Values estimated by a neural network for materials that may not exist (not first-principles results)

| Crystal | Symmetry | System | Functional | E_vac − E_VBM [eV] |
|---|---|---|---|---|
| BaGa2O4 | P2_1 | (001)-oriented surface | ML-r²SCAN | 5.22 |
| Ca2PF | R-3m | (10-17)-oriented surface | ML-r²SCAN | 3.40 |
| NaAlS2 | I-42d | (110)-oriented surface | ML-r²SCAN | 6.10 |
| CaCd2As2 | P-3m1 | (10-11)-oriented surface | ML-r²SCAN | 4.09 |
| Rb2AsTe4 | Pnma | (101)-oriented surface | ML-r²SCAN | 4.17 |
| Tl2AuSbSe4 | I-4 | (100)-oriented surface | ML-r²SCAN | 5.20 |
| Mg3BeC4N8 | Imma | (121)-oriented surface | ML-r²SCAN | 5.62 |
| MgO | P6_3mc | (10-10)-oriented surface | ML-r²SCAN | 5.55 |
| La2AtBr5 | Pm | (100)-oriented surface | ML-r2SCAN+rVV10 | 6.94 |
| CsPtSe2 | Cm | (010)-oriented surface | ML-r2SCAN+rVV10 | 3.91 |
| Zr2V2O9 | Cmce | (100)-oriented surface | ML-r²SCAN | 7.98 |
| TlGaTe4 | P4/nbm | (111)-oriented surface | ML-r²SCAN | 4.87 |